## cubic Bi4Ga6In5 (Im-3m)
ML-r²SCAN+rVV10 results
rms Fermi velocity: 9.0 ×10⁵ m/s